Note: every value here is a machine-learned estimate of the named method's result; none was calculated or measured. Some random noise has been added.

In the estimated HSE06 description of a single Ca atom replacing Ge with Fe substituting for Ge as its nearest neighbour in SiGe (F-43m), the pair dissociation energy (energy needed to split the neutral pair into isolated neutral defects) is 0.92 eV.
The stepwise interstitial binding energy for the Ge4V cluster in silicon after capturing interstitial Nb (remark: all defects neutral), according to estimated HSE06, is 2.59 eV.
For silicon containing an interstitial N atom attached to a vacancy decorated with two Zn on adjacent substitutional sites (remark: all defects neutral), we find the estimated HSE06 interstitial trapping energy to be about 4.73 eV.
This section concerns Ge (Fd-3m) containing substitutional Cu and interstitial Pd as nearest neighbours, whose neutral-pair binding energy in estimated HSE06 is 1.46 eV.
For the first-neighbour pair formed by substitutional Sr on the Si site and a single Al interstitial in silicon (remark: all defects neutral), the defect-defect binding energy expected from estimated HSE06 is 3.0 eV.
As for one N atom in an interstitial position added to the BeV complex in Si (Fd-3m), the trap binding energy (last interstitial only, all species neutral, positive if trapped) with estimated HSE06 comes out at 4.6 eV.
Here the complex binding energy (sum of the two neutral formation energies minus that of the neutral pair) for an empty Si lattice site in SiGe (F-43m) after capturing Zr at an interstitial site is given by estimated HSE06 as 3.2 eV.
Estimated neutral-state binding energy for a pair of adjacent defects in germanium comprising Be occupying one Ge site and one W atom in an interstitial position (estimated HSE06): about 1.6 eV.
Q: What is the estimated HSE06 binding energy (neutral pair relative to its separate neutral parts, positive if bound) for a pair of adjacent defects in Ge comprising substitutional Ba on the Ge site and Fe on a host lattice site? A: 1.3 eV.
Applied to the Zn interstitial trapped by a dopant-vacancy complex of composition Bi4V in germanium, estimated HSE06 gives the trapping energy (energy released when the neutral cluster binds one more neutral interstitial) as 1.4 eV.
For the W-on-Si substitution and an extra Mn atom between lattice sites in adjacent positions in the SiGe lattice, the estimated HSE06 complex binding energy (sum of the two neutral formation energies minus that of the neutral pair) is about 2.3 eV.
Estimated HSE06 | the 1NN complex of the N-on-Si substitution with an interstitial H atom in SiGe (F-43m) (remark: all defects neutral) | pairwise binding energy | 2.2 eV
The short answer is that the estimated HSE06 incremental interstitial binding energy for Pd at an interstitial site bound to a vacant site bordered by two N in substitutional positions in Si (remark: all defects neutral) is about 2.83 eV.
Note that the estimated HSE06 pairwise binding energy for Fe on the Ge sublattice in the first coordination shell of C occupying one Ge site in SiGe (remark: all defects neutral) is 0.00 eV.
If estimated HSE06 is used for a single Cr interstitial and Ag occupying one Si site on neighbouring sites in SiGe (remark: all defects neutral), the resulting binding energy is about 2.2 eV.
[estimated HSE06] The pairwise binding energy for interstitial Na immediately neighbouring substitutional Na on the Si site in Si (remark: all defects neutral) is about 2.3 eV.
